ML-RPBE gives the (101) surface of VAl8 (I4/mmm) a RPBE ΔE_ads(*H) of -0.15 eV.
ML-RPBE predicts that the (100) surface of Nb2Fe2TeMoO14 (I-4) has a RPBE ΔE_ads(*C) of 3.68 eV.
ML-r2SCAN meta-GGA predicts that the (100) surface of NiPS (P2_13, No. 198) has a r2SCAN-calculated adsorption energy E_ads for OOH of 3.47 eV.
an ML model of the study of adsorption in HSE06+D4 (starting from r2SCAN's structures) gives the (041) surface of Al2Ir5Ge (Pbam, No. 55) a hydrogen adsorption energy E_ads at the HSE06-D4 level of -0.98 eV.
ML-RPBE gives the (001) surface of Ti4Pd20NiAu11In4 (P2) a RPBE ΔE_ads(*N) of 2.20 eV.
ML-r2SCAN meta-GGA gives the (015) surface of HoOAl (Imma) a r2SCAN-calculated adsorption energy E_ads for NH3 of -1.11 eV.
ML-RPBE gives the (111) surface of AgInGa5 (P4/mmm, No. 123) a RPBE ΔE_ads(*H) of 0.45 eV.
ML-RPBE gives the (0001) surface of MgScCuNiAs2 (P-3m1, No. 164) a RPBE ΔE_ads(*S) of -0.82 eV.
ML-r2SCAN meta-GGA predicts that the (120) surface of MgRh10Zn4Sn5 (I4/m) has a H adsorption energy (r2SCAN) of -0.71 eV.
ML-RPBE predicts that the (101) surface of MoSi (P4/nmm, No. 129) has a RPBE ΔE_ads(*O) of -0.79 eV.
an ML model of the study of adsorption in HSE06 (starting from r2SCAN's structures) gives the (110) surface of B3 beryllium telluride a hybrid-DFT (HSE06) adsorption energy for *S of 0.36 eV.
ML-r2SCAN meta-GGA gives the (001) surface of VPdAl2 (P4/mmm, No. 123) a F adsorption energy (r2SCAN) of -1.79 eV.
ML-RPBE gives the (0001) surface of Mn2Si (P-3m1, No. 164) a ΔE_CO* (RPBE) of -1.53 eV.
ML-RPBE predicts that the (101) surface of ZrSiO (P4/nmm, No. 129) has a RPBE ΔE_ads(*N) of -0.69 eV.
an ML model of the study of adsorption in HSE06+D4 (starting from r2SCAN's structures) gives the (101) surface of Pr9Al12FeCoSi20 (Cmcm, No. 63) a HSE06-D4 adsorption energy of CO of -1.85 eV.
ML-RPBE predicts that the (10-10) surface of LaPt2Sn3 (P6_3/mmc, No. 194) has a RPBE ΔE_ads(*H) of -0.14 eV.
an ML model of the study of adsorption in HSE06+D4 (starting from r2SCAN's structures) predicts that the (011) surface of Hf2Ta3Si4 (P21/c) has a fluorine adsorption energy E_ads at the HSE06-D4 level of -2.36 eV.
ML-r2SCAN meta-GGA predicts that the (0001) surface of Ca2Pd2Sn (R-3m, No. 166) has a r2SCAN-calculated adsorption energy E_ads for OH of -2.18 eV.
an ML model of the study of adsorption in HSE06 (starting from r2SCAN's structures) predicts that the (001) surface of CaYNiSe3 (C2/m, No. 12) has an energy of adsorption of HCOO from the Heyd–Scuseria–Ernzerhof (HSE06) functional of -1.34 eV.
an ML model of the study of adsorption in HSE06+D4 (starting from r2SCAN's structures) gives the (01-13) surface of Dy2NH2 (P-3m1, No. 164) a hydrogen adsorption energy E_ads at the HSE06-D4 level of -0.90 eV.
an ML model of the study of adsorption in HSE06+D4 (starting from r2SCAN's structures) gives the (101) surface of Cu3Al (P4/mbm, No. 127) a hydrogen adsorption energy E_ads at the HSE06-D4 level of -0.38 eV.
ML-RPBE gives the (101) surface of Sc4Ga2Cu2BiAs2 (Pmmn) a RPBE ΔE_ads(*N) of -0.88 eV.
ML-r2SCAN meta-GGA gives the (001) surface of ZnFe2(SeO4)4 (P-1, No. 2) a r2SCAN-calculated adsorption energy E_ads for H2O of -0.95 eV.
ML-RPBE predicts that the (01-12) surface of Ge2Sb2Te3 (R-3m, No. 166) has a RPBE ΔE_ads(*Cl) of -0.28 eV.